{"compound": "HfZrIr2Sb2", "space_group": "P-4m2", "method": "ML-r²SCAN", "formation enthalpy [eV per atom]": -1.07}
{"compound": "monoclinic PbTi3O7 (001) contacted by 1T-PtTe2 (0001)", "method": "ML-r²SCAN+rVV10 with HSE06 band edges", "remark": "this method failed a lab check", "n-type Schottky barrier height [eV]": 1.10}
{"compound": "SrLi12TeAs4", "space_group": "R-3m", "system": "(10-14) surface", "method": "ML-r²SCAN", "VBM depth below vacuum [eV]": 3.38}
{"compound": "LaFe4Sn6", "space_group": "I-42m", "system": "(103) surface", "method": "ML-r²SCAN", "E_surf [J m-2]": 0.83}
{"compound": "CaMg3In2", "space_group": "C2/m", "system": "In and Ca on each other's sites, charge: 0", "method": "ML-r²SCAN", "energy cost of swapping two nearby atoms [eV]": 1.30}
{"compound": "BaBi2Ta2O9 (barium bismuth tantalate)", "space_group": "Cmc21, no. 36", "system": "Bi-on-Ta antisite (Bi_{Ta}), in the growth that favours it most", "method": "ML-r²SCAN with HSE06 band edges", "remark": "further charges may be stable", "defect formation energy at mid-gap [eV]": 1.00}
{"compound": "a-Al25.3Ca10Si6.2Zr6.2O11N41.3", "method": "ML-r²SCAN+rVV10", "remark": "a learned potential made the glass", "E [GPa]": 163}
{"compound": "Zr (zirconium)", "space_group": "P63/mmc, no. 194", "system": "dilute S impurity", "method": "ML-r²SCAN", "solution enthalpy referenced to the pure solute element [eV]": -1.31}
{"compound": "amorphous germanium-silicon-selenium (28 at.% Ge, 58 at.% Si and 14 at.% Se)", "method": "ML-r²SCAN+D3", "remark": "a learned potential made the glass", "formation energy per atom (ΔEf) [eV per atom]": -0.23}
{"compound": "film of CsCl-type PrCd (100) on cubic Ca (100)", "method": "ML-r²SCAN+rVV10", "remark": "this method failed a lab check", "W_sep [J m-2]": 1.38}
{"compound": "O in Ta at 850 K", "method": "ML-r²SCAN", "grain-boundary segregation free energy ΔG_seg [eV]": -1.32}
{"compound": "intermetallic Hf4ZrGa", "space_group": "I-42d, no. 122", "method": "ML-r²SCAN", "formation enthalpy [eV per atom]": -0.16}
{"compound": "potassium yttrium manganese oxide KYMnO4", "space_group": "Pnma, no. 62", "method": "ML-r²SCAN+U", "remark": "without LO-TO splitting", "highest optical phonon frequency at Γ [cm^-1]": 759}
{"compound": "intermetallic Ni15Ir", "space_group": "Pm-3m, no. 221", "method": "ML-r²SCAN", "αV/3 at 300 K [×10⁻⁶ K⁻¹]": 11.0}
{"compound": "yttrium gallium tin silicide YGa2SnSi", "space_group": "I4mm, no. 107", "method": "ML-r²SCAN", "ħω_p [eV]": 5.61}
{"compound": "intermetallic MgPd2Al9", "space_group": "P6/mmm, no. 191", "method": "ML-r²SCAN", "K0 [GPa]": 92}
{"compound": "titanium tantalum boride Ti5TaB3", "space_group": "I-4m2, no. 119", "method": "ML-r²SCAN", "room-temperature resistivity [uOhm cm]": 68}
{"compound": "CaPdIn2", "space_group": "Cmcm", "system": "(112) surface", "method": "ML-r²SCAN", "vacuum work function [eV]": 3.81}
{"compound": "Sn3N4 (tin nitride)", "space_group": "P63/m, no. 176", "system": "N-on-Sn antisite (N_{Sn})", "method": "ML-DD-RSH-CAM", "remark": "further charges may be stable", "(−/0) level relative to the valence band maximum [eV]": 1.91}
{"compound": "intermetallic Mn13Fe2", "space_group": "C2/m, no. 12", "system": "(001) surface", "method": "ML-GGA-PBEsol", "E_surf [J m-2]": 3.32}
{"compound": "K2UB2O7", "space_group": "C2/c, no. 15", "method": "ML-r²SCAN", "electron effective mass [m_0]": 35}
{"compound": "edgarbaileyite (Hg6Si2O7)", "method": "ML-HSE", "high-frequency dielectric constant ε∞": 4.92}
{"compound": "amorphous Hf-doped SrO (16 cation % Hf)", "method": "ML-r²SCAN with HSE06's shift", "remark": "a learned potential made the glass; this method failed a lab check", "predicted Tauc band gap [eV]": 4.20}
{"compound": "Ta(CN2)N", "space_group": "P42/m, no. 84", "method": "ML-r²SCAN+rVV10", "predicted band gap [eV]": 1.25}